{"formula": "Cd2SnSiP4", "sg": "I-4", "case": "point defect Bi_Sn", "xc": "ML-HSE06", "remark": "further charges may be stable", "acceptor level (-1/0) above E_v [eV]": 1.4}
{"formula": "yttrium scandium oxide (YScO3)", "sg": "Ibca", "case": "point defect Zr_Sc", "xc": "ML-DD-RSH-CAM", "remark": "further charges may be stable", "acceptor level (-1/0) above E_v [eV]": 6.2}
{"formula": "Zr2Al2O7", "sg": "Fd-3m", "case": "Mn on Al's site", "xc": "ML-HSE06", "remark": "further charges may be stable", "acceptor level (-1/0) above E_v [eV]": 2.8}
{"formula": "cesium dysprosium sulfide (CsDyS4)", "sg": "P4/nbm", "case": "point defect N_S", "xc": "ML-HSE06", "remark": "further charges may be stable; 4f levels left out", "acceptor level (-1/0) above E_v [eV]": 0.7}
{"formula": "CaCd7O8", "sg": "Cm", "case": "Li on Cd's site", "xc": "ML-r2SCAN with HSE06 band edges", "remark": "further charges may be stable", "acceptor level (-1/0) above E_v [eV]": 0.4}
{"formula": "YF3", "sg": "P63/m", "case": "interstitial H", "xc": "ML-HSE06", "remark": "further charges may be stable", "acceptor level (-1/0) above E_v [eV]": 7.2}
{"formula": "Ra4CuAsS3", "sg": "Pna2_1", "case": "point defect Ca_Cu", "xc": "ML-HSE06", "remark": "further charges may be stable", "acceptor level (-1/0) above E_v [eV]": 1.7}
{"formula": "Hf2N2Se", "sg": "P-3m1", "case": "point defect Al_Hf", "xc": "ML-r2SCAN with HSE06 band edges", "remark": "further charges may be stable", "acceptor level (-1/0) above E_v [eV]": 0.0}
{"formula": "magnesium zinc selenide (MgZn3Se4)", "sg": "P-4m2", "case": "point defect Se_Mg", "xc": "ML-r2SCAN+rVV10 with HSE06 band edges", "remark": "further charges may be stable", "acceptor level (-1/0) above E_v [eV]": 2.0}
{"formula": "BaGe2P2", "sg": "P42mc", "case": "P vacancy", "xc": "ML-HSE06", "remark": "further charges may be stable", "acceptor level (-1/0) above E_v [eV]": 0.7}
{"formula": "AgAlS2", "sg": "I-42d", "case": "P on S's site", "xc": "ML-r2SCAN with HSE06 band edges", "remark": "further charges may be stable", "acceptor level (-1/0) above E_v [eV]": 1.6}
{"formula": "cinnabar HgTe", "case": "point defect Ag_Hg", "xc": "ML-r2SCAN+rVV10 with HSE06 band edges", "remark": "further charges may be stable", "acceptor level (-1/0) above E_v [eV]": 0.0}
{"formula": "Na2ZnSiSe3S", "sg": "P-4m2", "case": "point defect V_Zn", "xc": "ML-HSE06", "remark": "further charges may be stable", "acceptor level (-1/0) above E_v [eV]": 0.7}
{"formula": "potassium bismuth scandium selenide (K3BiSc2Se6)", "sg": "C2/m", "case": "point defect V_Bi", "xc": "ML-r2SCAN with HSE06 band edges", "remark": "further charges may be stable", "acceptor level (-1/0) above E_v [eV]": 0.5}
{"formula": "barium lanthanum silver sulfide (Ba2LaAg5S6)", "sg": "C2/m", "case": "point defect Eu_La", "xc": "ML-r2SCAN with HSE06 band edges", "remark": "further charges may be stable", "acceptor level (-1/0) above E_v [eV]": 0.9}
{"formula": "Zn2(SO4)(OH)2", "sg": "C2/c", "case": "point defect N_O", "xc": "ML-r2SCAN with HSE06 band edges", "remark": "further charges may be stable", "acceptor level (-1/0) above E_v [eV]": 2.7}
{"formula": "MgIn3AsSe4", "sg": "P1", "case": "point defect V_In", "xc": "ML-r2SCAN with HSE06 band edges", "remark": "further charges may be stable", "acceptor level (-1/0) above E_v [eV]": 0.9}
{"formula": "Ag2CdGeTeSe3", "sg": "Cm", "case": "point defect Ga_Ge", "xc": "ML-HSE06", "remark": "further charges may be stable", "acceptor level (-1/0) above E_v [eV]": 0.0}
{"formula": "dysprosium scandium telluride (DyScTe3)", "sg": "R3m", "case": "point defect V_Dy", "xc": "ML-r2SCAN+rVV10 with HSE06 band edges", "remark": "further charges may be stable; 4f levels left out", "acceptor level (-1/0) above E_v [eV]": 0.0}
{"formula": "lutetium tantalum oxide (LuTaO4)", "sg": "I4_1/a", "case": "point defect Cl_O", "xc": "ML-HSE06", "remark": "further charges may be stable", "acceptor level (-1/0) above E_v [eV]": 5.1}
{"formula": "Rb2Cu2TeS", "sg": "Pmmn", "case": "point defect V_S", "xc": "ML-DD-RSH-CAM", "remark": "further charges may be stable", "acceptor level (-1/0) above E_v [eV]": 3.0}
{"formula": "MgNb2O6", "sg": "Pbcn", "case": "N on O's site", "xc": "ML-HSE06", "remark": "further charges may be stable", "acceptor level (-1/0) above E_v [eV]": 2.0}
{"formula": "Sr6CaZr(CoO3)6", "sg": "R-3", "case": "point defect La_Zr", "xc": "ML-DD-RSH-CAM", "remark": "further charges may be stable", "acceptor level (-1/0) above E_v [eV]": 1.6}
{"formula": "BaCsSF", "sg": "P4/nmm", "case": "point defect V_Cs", "xc": "ML-r2SCAN with HSE06 band edges", "remark": "further charges may be stable", "acceptor level (-1/0) above E_v [eV]": 0.8}
{"formula": "BiSiTe3", "sg": "P-31m", "case": "point defect Te_i", "xc": "ML-r2SCAN+rVV10 with HSE06 band edges", "remark": "further charges may be stable", "acceptor level (-1/0) above E_v [eV]": 0.9}
{"formula": "Ca3TeO6", "sg": "P21/c", "case": "C on Te's site", "xc": "ML-DD-RSH-CAM", "remark": "further charges may be stable", "acceptor level (-1/0) above E_v [eV]": 3.4}
{"formula": "Sc15Rh5S18O12", "sg": "P1", "case": "point defect N_S", "xc": "ML-r2SCAN with HSE06 band edges", "remark": "further charges may be stable", "acceptor level (-1/0) above E_v [eV]": 0.4}
{"formula": "strontium manganese sulfide (SrMn3S4)", "sg": "P3_121", "case": "point defect Mn_S", "xc": "ML-DD-RSH-CAM", "remark": "further charges may be stable", "acceptor level (-1/0) above E_v [eV]": 2.8}
{"formula": "olivine-type Mg2GeS4", "case": "point defect Ge_i", "xc": "ML-HSE06", "remark": "further charges may be stable", "acceptor level (-1/0) above E_v [eV]": 2.8}
{"formula": "Ag2CdSiTeSe3", "sg": "Cm", "case": "point defect Li_Cd", "xc": "ML-HSE06", "remark": "further charges may be stable", "acceptor level (-1/0) above E_v [eV]": 0.1}
{"formula": "Cu2FeSiS4", "sg": "Pc", "case": "point defect Nb_Si", "xc": "ML-HSE06", "remark": "further charges may be stable", "acceptor level (-1/0) above E_v [eV]": 1.7}
{"formula": "indium gallium arsenide (In3GaAs4)", "sg": "P-43m", "case": "point defect Sr_In", "xc": "ML-r2SCAN+rVV10 with HSE06 band edges", "remark": "further charges may be stable", "acceptor level (-1/0) above E_v [eV]": 0.0}